Properties predicted by machine learning for possibly hypothetical materials (not simulated directly).

With ML-r2SCAN+rVV10, we obtain for C2H10ZnCl4S2 (P21/c) an electron band mass of 1.13 m_e.
With ML-GW (G₀W₀@r2SCAN), we obtain for OSZr (P21/m, No. 11) an estimated bandgap energy of 3.31 eV.
Calculations on amorphous Ge8As7Ga51Nb34 with ML-r2SCAN+rVV10 (remark: a learned potential made the glass) yield a tensile modulus of 114 GPa.
Calculations on a K-for-Ba substitution in Ba2O6SrTe (R-3, No. 148) (in the growth that favours it most) with ML-r2SCAN with HSE06 band edges (remark: further charges may be stable) yield a formation energy (EF = Eg/2) of -0.69 eV.